A fitted model's guesses for known or invented materials

ML-r²SCAN run on iron-manganese-silicon-boron metallic glass (52 at.% Fe, 9 at.% Mn, 5 at.% Si and 34 at.% B) (remark: a learned potential made the glass) finished: density = 6.75 g/cm³
ML-r²SCAN+U+rVV10 and HSE06 run on V2MgF12 in P-1 finished: static dielectric constant = 5.56
ML-r²SCAN+rVV10 with HSE06 band edges run on monolayer phosphorene on NiAl(110) (remark: this method failed a lab check) finished: electron barrier = 0.46 eV
ML-r²SCAN+rVV10 with HSE06 band edges run on As2Se3 (arsenic triselenide) in C2/m, substitutional N impurity at the Se site (NSe), in the growth environment that most promotes this defect (remark: further charges may be stable) finished: formation energy with Fermi level in mid gap = 2.40 eV
ML-r²SCAN with HSE06 band edges run on K6Ba3P16Au2O48 in I-4, N on O's site (remark: further charges may be stable) finished: transition level above valence band (0/-1) = 1.89 eV
ML-r²SCAN run on amorphous SiO2/HfO2 stack with an oxide layer whose cations are 75% calcium and 25% radium (remark: a learned potential made the glass; this method failed a lab check; the HfO2 is largely crystalline) finished: threshold shift = -0.991 V
ML-r²SCAN run on a-HfO2/Ru3Ca interface (remark: a learned potential made the glass) finished: unrelaxed work of separation = 2.58 J/m²
ML-r²SCAN+rVV10 run on amorphous Y88B12 oxynitride with 20% N (remark: a learned potential made the glass) finished: density = 4.90 g/cm³
ML-r²SCAN run on Ga2Mg3Zr(3 1 1) surface in C2/m finished: surface energy = 1.02 J/m2
ML-r²SCAN+rVV10 run on a-La25.8Ti7.2Hf3Al1.9O62 (remark: a learned potential made the glass) finished: density = 6.05 g/cm³
ML-r²SCAN+rVV10 run on amorphous Ta65Lu20Si15 oxide (remark: a learned potential made the glass) finished: density = 7.13 g/cm³
ML-r²SCAN with HSE06 band edges run on AlN in P63mc, Si on Al's site (remark: further charges may be stable) finished: transition level above valence band (+1/0) = 5.37 eV